Estimates from a network trained on simulations for known or invented materials (not simulated directly).

At the ML-r²SCAN+rVV10 level, hexagonal WN (10-12)/trigonal Zr5Te6 (11-20) (remark: this method failed a lab check) shows a work of separation of 2.95 J/m².
At the ML-r²SCAN+rVV10 level, orthorhombic Ti3B4 (001)/cubic SiC2N4 (111) (remark: this method failed a lab check) shows a work of separation of 2.00 J/m².
At the ML-r²SCAN+rVV10 level, cubic Li (110)/orthorhombic Ni2Si (100), coincidence cell 2 (remark: this method failed a lab check) shows a work of separation of 2.53 J/m².
According to ML-r²SCAN+rVV10, Pnma PtGe(101) on P3121 IrGe4(0001) (remark: this method failed a lab check) has a work of separation of 2.49 J/m².
At the ML-r²SCAN+rVV10 level, cubic YH2 (111)/hexagonal ZnO (0001)A (remark: this method failed a lab check) shows a work of separation of 2.40 J/m².
At the ML-r²SCAN+rVV10 level, tetragonal IrO2 (100)/cubic PbS (100) (remark: this method failed a lab check) shows a work of separation of 1.37 J/m².
At the ML-r²SCAN+rVV10 level, orthorhombic CaMnO3 (010)/rhombohedral Al4C3 (0001) (remark: this method failed a lab check) shows a work of separation of 2.75 J/m².
At the ML-r²SCAN+rVV10 level, monoclinic GdTaO4 (010)/cubic Si (100) (remark: this method failed a lab check) shows a work of separation of 0.94 J/m².
According to ML-r²SCAN+rVV10, hexagonal C (0001)/hexagonal Si3N4 (10-10), coincidence cell 2 (remark: this method failed a lab check) has a work of separation of 0.35 J/m².
At the ML-r²SCAN+rVV10 level, orthorhombic LaOS (110)/cubic GaAs (110), coincidence cell 2 (remark: this method failed a lab check) shows a work of separation of 0.61 J/m².
According to ML-r²SCAN+rVV10, trigonal TiSe2 (0001)/cubic TiN (100), coincidence cell 2 (remark: this method failed a lab check) has a work of separation of 1.09 J/m².
At the ML-r²SCAN+rVV10 level, orthorhombic CaTi2O4 (001)/trigonal Cs2PtC2 (10-10) (remark: this method failed a lab check) shows a work of separation of 0.54 J/m².
At the ML-r²SCAN+rVV10 level, cubic CdSe (110)/tetragonal Cu2CdSiTe4 (001) (remark: this method failed a lab check) shows a work of separation of 0.40 J/m².
According to ML-r²SCAN+rVV10, P-3m1 CaI2(0001) on I4/mmm KAgO(101) (remark: this method failed a lab check) has a work of separation of 0.14 J/m².
According to ML-r²SCAN+rVV10, cubic Pb (100)/tetragonal PbBrF (001) (remark: this method failed a lab check) has a work of separation of 0.28 J/m².
According to ML-r²SCAN+rVV10, orthorhombic Bi2O2S (110)/tetragonal LaOF (100), coincidence cell 2 (remark: this method failed a lab check) has a work of separation of 0.85 J/m².
According to ML-r²SCAN+rVV10, rhombohedral TeO3 (11-20)/cubic LaSe (100) (remark: this method failed a lab check) has a work of separation of 4.26 J/m².
According to ML-r²SCAN+rVV10, cubic Mg2GeO4 (110)/rhombohedral Bi2Se3 (0001) (remark: this method failed a lab check) has a work of separation of 0.46 J/m².
At the ML-r²SCAN+rVV10 level, cubic CoAl (110)/TiO2 (112) (I41/amd) (remark: this method failed a lab check) shows a work of separation of 1.30 J/m².
According to ML-r²SCAN+rVV10, tetragonal NbAs (001)/orthorhombic Zn2SnO4 (001) [spinel (100)] (remark: this method failed a lab check) has a work of separation of 3.04 J/m².
According to ML-r²SCAN+rVV10, cubic LaZn (111)/hexagonal NbSe2 (0001) (remark: this method failed a lab check) has a work of separation of 2.38 J/m².
According to ML-r²SCAN+rVV10, Pna21 MgGeN2(010) on P63/mcm Hf5Al3N(10-10) (remark: this method failed a lab check) has a work of separation of 2.99 J/m².
According to ML-r²SCAN+rVV10, hexagonal Ru7B3 (0001)/hexagonal YCu5 (0001) (remark: this method failed a lab check) has a work of separation of 4.26 J/m².
According to ML-r²SCAN+rVV10, cubic Au (111)/tetragonal BaTe2 (100) (remark: this method failed a lab check) has a work of separation of 1.06 J/m².